Learned estimates of DFT results for materials that may not exist (not first-principles results)

Q: What does ML-r2SCAN give for the strontium iridium nickel silicide Sr2Ir3NiSi4 (P-4m2)?
A: The states at Fermi level with spin-orbit coupling is 0.59 per eV per atom.

Task: estimate the ML-r2SCAN result for Dy2ZrSiGeRh (P4mm).
Answer: states at Fermi level with spin-orbit coupling 0.56 per eV per atom